# Approximate values from a learned model for materials that may not exist (not calculations)

We ran ML-r²SCAN+rVV10 on Sr4SbAs2 (I-42d) and found that its rigidity modulus is 19.3 GPa.

We ran ML-DFT-r2SCAN on PuMn2Si2 (I4/mmm) and found that its ħω_p is 1.61 eV.

When InGaP2(001) contacted by Lu3Si5 is calculated with ML-r²SCAN with HSE06 band edges (remark: this method failed a lab check), the barrier height Φ_Bn is 0.56 eV.

When Zn2BPN4 (Pmn2_1) is calculated with ML-DFT-r2SCAN, the static relative permittivity is 9.9.

When the (C_Se + Se_C) defect complex in La4CSe3 (P2/c) (charge: 0) is calculated with ML-DFT-r2SCAN, the close anti-site pair energy is 2.33 eV.

We ran ML-DFT-r2SCAN on Ir2Ga3 (P-3m1) and found that its ħω_p is 5.95 eV.

We ran ML-DFT-r2SCAN on Co–Mo–Ni glass (73 at.% Co, 15 at.% Mo and 12 at.% Ni) (remark: a learned potential made the glass) and found that its E_form is 0.18 eV/atom.

When the Mg-Ag compound Mg2Ag (Fd-3m) is calculated with ML-DFT-PBEsol, the rigidity modulus is 30.8 GPa.

We ran ML-DFT-r2SCAN on Co–Hf–Si glass (80 at.% Co, 11 at.% Hf and 9 at.% Si) (remark: a learned potential made the glass) and found that its mass per unit volume is 9.64 g/cm3.

When a (010) slab of Sc-Pd-Ga compound ScPdGa2 (Cmcm) is calculated with ML-DFT-r2SCAN, the work function Φ is 3.90 eV.

When YPdAu4 (R3m) is calculated with ML-DFT-r2SCAN, the E_f is -0.51 eV/atom.

We ran ML-r²SCAN+rVV10 on amorphous bismuth zirconium oxide (Zr/(Bi+Zr) = 0.23) (remark: a learned potential made the glass) and found that its Young modulus is 53 GPa.